ML-r2SCAN predicts that the (001) face of Mn2MgSe3 in Immm (from the bulk band edges) has a CBM depth below vacuum of 3.37 eV.

ML-HSE06 gives the (100) surface of La2ZnPtO6 in C2/m (from the bulk band edges) a CBM depth below vacuum of 1.99 eV.

ML-HSE06 gives the (010) face of C16H14N2O4Pb in C2/c (from the bulk band edges) a CBM depth below vacuum of 2.71 eV.

ML-HSE06 predicts that the (20-1) face of Y3ONSe2 in C2/m (from the bulk band edges) has a CBM depth below vacuum of 2.84 eV.